Machine-learning estimates, not calculations

| formula | space group | case | method | remark | result |
|---|---|---|---|---|---|
| 4H-silicon carbide | - | defect pair of a fluorine dopant on a silicon site and the oxygen interstitial | ML-predicted HSE | shallow levels aren't counted | transition level above valence band (+1/0) 1.78 eV |
| monoclinic HfO2 | P21/c | interstitial Cu next to interstitial Li | ML-HSE | shallow levels aren't counted | transition level above valence band (+3/+2) 2.11 eV |